Throughout this document, values are a machine-learned model's estimates of what the named functional would produce, not calculations or measurements. Some random noise has been added.

Going by estimated r2SCAN, the segregation energy (energy change on moving the dopant from inside the semiconductor to its most stable interface site) for substitutional Ga on the Si site at the interface of SiGe(110) with an overlayer of Mo3Ge (remark: an idealized interface) should be -0.5 eV.
Result for one Nb atom in an interstitial position and Bi at a site normally held by O in adjacent positions in the θ-Al2O3 lattice, estimated HSE06 level, binding energy (neutral pair relative to its separate neutral parts, positive if bound): 3.9 eV.
We report the estimated r2SCAN segregation energy (final minus initial energy as the dopant leaves the semiconductor interior for the best interface site) for a single Co interstitial at the Nb3Ir (relaxed from COD 4124664)/Si(111) interface (remark: an idealized interface) as -1.55 eV.
Result for Bi(0001) on TaN(10-10) (tungsten carbide structure) with 4.0 H atoms per square nanometre where the two meet (remark: not checked against measurements), estimated r2SCAN level, relaxed separation energy per unit area: about 0.0 J/m2.
Next is a film of RuAl(110) on β-YF3-type YF3(111) with 6.7e14 Cl atoms per square centimetre at the interface (remark: this method failed a lab check: a work of adhesion's change between two substrates), where estimated r2SCAN+rVV10 puts the film-substrate work of separation (including relaxation, with the impurity remaining on the surface where it is more stable) at 0.3 J/m2.
Going by estimated HSE06, the neutral-state binding energy for an empty O lattice site next to the Pd-on-Zr substitution in monoclinic ZrO2 should be 4.76 eV.
For interstitial Ni attached to a cluster of one Zn substituted next to a vacancy in Si (Fd-3m), estimated HSE06 gives the incremental binding energy (separate cluster and interstitial minus the combined complex, all neutral) as 2.9 eV.
Checked the estimated r2SCAN work of adhesion (energy per area to part the interface into relaxed surfaces, leaving the impurity where the energy is lower) for an interface holding a sheet density of 3.9e14 C atoms per cm² between Cu(111) and B-ended rhenium diboride-type ReB2(0001) (remark: not checked against measurements) and got 1.8 J/m2.
For wurtzite ZnO containing Al at a site normally held by Zn and a single F interstitial as nearest neighbours, estimated HSE06 gives the defect binding energy (pair and separate parts all uncharged, positive means bound) as 3.0 eV.
The estimated r2SCAN data give the impurity-modified work of separation for RuAl(110) in contact with orthorhombic perovskite-type LaScO3(001) across an interface containing 10.7 atoms/nm² of Cl (remark: not checked against measurements) as 0.53 J/m².
Estimated neutral-interstitial binding energy for a vacant site bordered by four Se in substitutional positions in Si (Fd-3m) after capturing a single H interstitial (estimated HSE06): 1.0 eV.
The estimated r2SCAN number for the segregation energy of substitutional N at the Mg (hcp)/Si(111) interface (remark: an idealized interface) is -2.6 eV.
Question: For one Al atom in an interstitial position and the V_Ce defect side by side in CeO2 (Fm-3m) (remark: all defects neutral), what is the pairwise binding energy in estimated HSE06? Answer: 6.62 eV.
The predicted segregation energy (dopant energy at the best interface site minus that inside the semiconductor) for RhO2 on Si(110) with the Al_i defect at the interface (remark: an idealized interface), using estimated r2SCAN, is -6.0 eV.
The binding energy (cost of moving the two defects far apart, all species neutral) obtained with estimated HSE06 for AlAs (F-43m) with interstitial Pd sitting right next to substitutional Hf on the Al site is 1.15 eV.
What does estimated HSE06 give for the pairing energy (isolated neutral defects minus neutral pair, positive if bound) of substitutional P on the Cd site directly beside the As_Te substitutional defect in zinc-blende CdTe? 1.6 eV.
The work of separation for Pt(111) on YOF(0001) (rhombohedral oxyfluoride structure) with 9.2 atoms/nm² of B between them (remark: not checked against measurements), according to estimated r2SCAN, is 0.1 J/m².
